Please note that all values here are machine-learned estimates of the indicated method's results, not actual calculations or measurements. Some random noise has been added.

The interfacial dopant segregation energy for one Fe atom in an interstitial position at the amorphous HfTiO4/Si(001) interface (remark: an idealized interface; a learned potential made the glass), according to ML-r2SCAN, is 0.09 eV.
For the solute segregation energy (energy with the dopant at its preferred interface site less that with it in the semiconductor) of interstitial Ni at an interface site in the V2Ga5/SiGe(001) stack (remark: an idealized interface), ML-r2SCAN yields -1.3 eV.
The ML-r2SCAN value of the interfacial dopant segregation energy for S on a host lattice site at the Ru (hcp)/Si(110) interface (remark: an idealized interface) is -2.0 eV.
This section concerns the Ag interstitial where Ga (α-gallium) meets Si(111) (remark: an idealized interface), whose segregation energy (best interface site versus semiconductor bulk, negative values favour pile-up) in ML-r2SCAN is -2.4 eV.
At the ML-r2SCAN level, the interfacial segregation energy for a single Cl interstitial in the interfacial region of Nb3Pt/Si(110) (remark: an idealized interface) is about -3.05 eV.
ML-r2SCAN predicts the segregation energy (energy change on moving the dopant from inside the semiconductor to its most stable interface site) for the Sb_Si substitutional defect at the Rh (fcc)/SiGe(001) interface (remark: an idealized interface) to be -0.8 eV.
When a substitutional B atom at the interface that Ge(001) forms with ScPd (remark: an idealized interface) is treated with ML-r2SCAN, the solute segregation energy (energy with the dopant at its preferred interface site less that with it in the semiconductor) is -0.40 eV.
The ML-r2SCAN prediction for the interface segregation energy (lowest-energy interface site minus semiconductor bulk site) of an extra Mn atom between lattice sites at the Ni3Ge/Si(110) interface (remark: an idealized interface) is -2.3 eV.
For an interface between Tm (hcp) and SiGe(001) containing an interstitial vanadium atom (remark: an idealized interface), ML-r2SCAN gives the segregation energy as -1.8 eV.
Within ML-r2SCAN, the dopant segregation energy for Al occupying one Si site at the boundary between Si(001) and a film of amorphous Mg0.8Al0.2O1.1 (remark: an idealized interface; a learned potential made the glass) comes to -1.00 eV.
The ML-r2SCAN best-site segregation energy for the Ti interstitial at the Si(110) face beneath a layer of YRh5 (remark: an idealized interface) is about -2.3 eV.
When Be occupying one Si site at the boundary between Si(001) and a film of amorphous Al2O3 (remark: an idealized interface; a learned potential made the glass) is treated with ML-r2SCAN, the segregation energy (dopant energy at the best interface site minus that inside the semiconductor) is about -1.07 eV.
Note that the ML-r2SCAN segregation energy (final minus initial energy as the dopant leaves the semiconductor interior for the best interface site) for the As_Ge substitutional defect at the Ge(111) face beneath a layer of Tl (remark: an idealized interface) is -1.16 eV.
For VGe2 on Si(001) with a substitutional Al atom at the interface (remark: an idealized interface), the interface segregation energy (referenced to the dopant inside the semiconductor, negative if the best interface site attracts it) expected from ML-r2SCAN is -1.57 eV.
ML-r2SCAN puts the segregation energy (best interface site versus semiconductor bulk, negative values favour pile-up) for the Mo_i defect at the interface of Ge(001) with an overlayer of Yb3Si5 (AlB2 type with ordered vacancies) (remark: an idealized interface) at -2.11 eV.
With the ML-r2SCAN functional, the minimum segregation energy (interface minus semiconductor interior, at the most favourable site) for the VPd3 (relaxed from COD 2311010)/SiGe(001) interface with the Cu_i defect (remark: an idealized interface) works out to -1.5 eV.
Here the interfacial dopant segregation energy for ZrSi2 on Ge(111) with the O interstitial at the interface (remark: an idealized interface) is given by ML-r2SCAN as about -1.49 eV.
